Estimated by a model fitted to DFT

the sodium fluoride (110) (rock salt structure)/chromium(110) interface was studied in ML-estimated r2SCAN+rVV10 (remark: this method failed a lab check: a work of adhesion's change between two substrates), where its work of separation equals 0.83 J/m2.
the Ba2Nb5O9(001) [P4/mmm]/tungsten(110) [Pm-3n] interface was studied in ML-estimated r2SCAN+rVV10, where its work of separation equals 2.31 J/m2.
the lanthanum monotelluride (100) [Fm-3m]/lithium(110) [Im-3m] interface was studied in ML-estimated r2SCAN+rVV10, where its work of separation equals 0.73 J/m2.
Within ML-estimated r2SCAN+rVV10, the lithium fluoride (110) (rock salt structure)/cobalt(0001) interface (remark: this method failed a lab check: a work of adhesion's change between two substrates) is found to have a work of separation of 0.59 J/m2.
the LaCd(100) [Pm-3m]/silicon(100) [Fd-3m] interface was studied in ML-estimated r2SCAN+rVV10 (remark: this method failed a lab check: work of separation), where its work of separation equals 3.97 J/m2.
the Nb3B4(001) [Immm]/thorium(110) [Fm-3m] interface was studied in ML-estimated r2SCAN+rVV10, where its work of separation equals 3.32 J/m2.
Within ML-estimated r2SCAN+rVV10, the scandium monogermanide (010) [Cmcm]/nickel carbide (10-14) [R-3c] interface is found to have a work of separation of 3.63 J/m2.
Within ML-estimated r2SCAN+rVV10, the cobalt distannide (110) [I4/mcm]/NaInSe2(01-12) [R-3m] interface (remark: this method failed a lab check: work of separation) is found to have a work of separation of 0.62 J/m2.